Machine-learning estimates, not calculations

P3121 Te(10-10) on Pmn21 Te2SO7(010) | estimated r2SCAN+rVV10 | ideal work of separation (W$_{sep}$) 0.18 J/m2